Task: estimate the ML-r2SCAN result for amorphous SiLaYTiOx (Si:La:Y:Ti = 63:25:7:5) (remark: a learned potential made the glass).
Answer: formation energy E_f -3.21 eV/atom

Task: estimate the ML-r2SCAN result for amorphous YSiTiAlOx (Y:Si:Ti:Al = 47:24:15:14) (remark: a learned potential made the glass).
Answer: formation energy E_f -3.41 eV/atom

Q: What does ML-r2SCAN give for a-SiTiOx (Si:Ti = 64:36) (remark: a learned potential made the glass)?
A: The formation energy E_f is -2.94 eV/atom.

Task: estimate the ML-r2SCAN result for amorphous SiYScOx (Si:Y:Sc = 63:28:9) (remark: a learned potential made the glass).
Answer: formation energy E_f -3.22 eV/atom

Q: What does ML-r2SCAN+D3 give for amorphous S10Si2Se88 (remark: a learned potential made the glass)?
A: The formation energy E_f is 0.05 eV/atom.

Task: estimate the ML-r2SCAN result for amorphous Si-Al-O-N (cation ratio Si:Al = 87:13, N/(N+O) = 0.28) (remark: a learned potential made the glass).
Answer: formation energy E_f -2.31 eV/atom

Q: What does ML-r2SCAN+D3 give for amorphous As35Ge13Se40S12 (remark: a learned potential made the glass)?
A: The formation energy E_f is -0.07 eV/atom.

Task: estimate the ML-r2SCAN+D3 result for amorphous Ge–As–Sb–Te–S (25 at.% Ge, 7 at.% As, 7 at.% Sb, 7 at.% Te and 54 at.% S) (remark: a learned potential made the glass).
Answer: formation energy E_f -0.19 eV/atom

Task: estimate the ML-r2SCAN+D3 result for amorphous As26Te74 (remark: a learned potential made the glass).
Answer: formation energy E_f 0.12 eV/atom

Q: What does ML-r2SCAN give for amorphous Si94Sc6 oxynitride with 26% N (remark: a learned potential made the glass)?
A: The formation energy E_f is -2.38 eV/atom.

Task: estimate the ML-r2SCAN result for amorphous Al55Si45 oxynitride with 35% N (remark: a learned potential made the glass).
Answer: formation energy E_f -2.30 eV/atom

Q: What does ML-r2SCAN give for amorphous Si-Y-O-N (cation ratio Si:Y = 71:29, N/(N+O) = 0.1) (remark: a learned potential made the glass)?
A: The formation energy E_f is -2.95 eV/atom.